A neutral vacancy on the Ce sublattice (V_Ce) in Ni2CeSb2 (space group No. 129) (Ce-rich limit) was studied in ML-DFT (r2SCAN), where its formation energy equals 3.88 eV.
Within ML-DFT (r2SCAN), O dissolved in Pt at 600 K is found to have an intergranular segregation free energy of -0.52 eV.
An In-on-Cd substitution (In_Cd) in AlCdSbS (space group No. 160) (at the allowed chemical potentials that minimize its formation energy) was studied in ML-r²SCAN+rVV10 with HSE06 band edges (remark: further charges may be stable), where its formation energy (EF = Eg/2) equals 0.37 eV.
Within ML-HSE06, on the structure from r²SCAN+U, LuNbO4 (space group P31m) is found to have an ε∞ of 4.44.
the interface of BiGaO3 with KTaO3 (substrate: Sr0.5Pb0.5HfO3(001)) was studied in an ML model of a dielectric-dependent hybrid + SOC (remark: this method failed a lab check), where its valence band offset Ev(BiGaO3) − Ev(KTaO3) equals 0.67 eV.
Within ML-r²SCAN+rVV10, SrS(100) covered by NaI(110), fit 2 (remark: this method failed a lab check) is found to have a work of separation W_sep of 0.35 J m⁻².
Within ML-HSE06 + SOC, the interface of InP with In0.75Ga0.25As0.3125P0.6875 (substrate: AlP0.4375Sb0.5625(001)) (remark: this method failed a lab check) is found to have a conduction band offset Ec(In0.75Ga0.25As0.3125P0.6875) − Ec(InP) of -0.09 eV.
Within ML-r²SCAN with HSE06 band edges, the Si(111)/ScRe2 interface, with interfacial Se (remark: this method failed a lab check) is found to have an electron injection barrier of 0.30 eV.
ScAmSb (space group No. 139) was studied in ML-r²SCAN+rVV10, where its compression modulus equals 59 GPa.
The (10-11) facet of GaMn2Ti2C3 (space group No. 194) was studied in ML-DFT (r2SCAN), where its E_surf equals 1.98 J m⁻².
Rh6Pt12Cu10Ga5 (space group No. 26) was studied in ML-DFT (r2SCAN), where its plasma frequency equals 3.25 eV.
Within ML-DFT-PBEsol, AuPtTi6 (space group No. 200) is found to have a rigidity modulus of 71 GPa.
amorphous Fe-Si-H (17 at.% Si and 16 at.% H, balance Fe, ρ = 2.146 g/cm³) was studied in ML-r²SCAN+rVV10 (remark: a learned potential made the glass), where its formation energy relative to the pure elements equals 0.09 eV/atom.
NiLiOCl (space group No. 62) was studied in ML-hybrid DFT (HSE06), where its predicted Eg equals 4.36 eV.
Hf8Sc6SiOs4C2 (space group P-3) was studied in ML-r²SCAN, quasi-harmonic to first order, where its r²SCAN orientation-averaged coefficient of linear thermal expansion at 300 K equals 7.1 ppm/K.
Within ML-r²SCAN+rVV10, Si(100) covered by MgBr2(0001), fit 2 (remark: this method failed a lab check) is found to have a work of separation W_sep of 0.20 J m⁻².